These calculated values have been blurred a little, so none is exact

| Formula | Symmetry | Case | Functional | Remark | Result |
|---|---|---|---|---|---|
| diamond cubic Si | Fd-3m | N on Si's site next to interstitial O | approximate HSE06 | - | E$_{bind}$ for $\mathrm{N_{Si}}^{0}$ + $\mathrm{O_{i}}^{0}$ → ($\mathrm{N_{Si}}$–$\mathrm{O_{i}}$)$^{0}$ (isolated defects minus complex) 1.3 eV |
| α-quartz SiO$_2$ | P3$_2$21 | $\mathrm{Ge_{Si}}$-$\mathrm{P_{Si}}$ | approximate HSE06 | the host may rearrange around Ge_Si–P_Si(-1) | E$_{bind}$ for Fermi energy at the conduction band edge (isolated defects minus complex) 0.35 eV |
| theta-Al2O3 | C2/m | Hf on Al's site next to a vacancy of O | approximate HSE06 | - | E$_{bind}$ for Fermi energy at the conduction band edge (isolated defects minus complex) 1.48 eV |
| hexagonal La$_2$O$_3$ | - | $\mathrm{Si_{La}}$-$\mathrm{Sr_{La}}$ | approximate HSE06 | - | E$_{bind}$ for $\mathrm{Si_{La}}^{+}$ + $\mathrm{Sr_{La}}^{-}$ → ($\mathrm{Si_{La}}$–$\mathrm{Sr_{La}}$)$^{0}$ (isolated defects minus complex) 0.72 eV |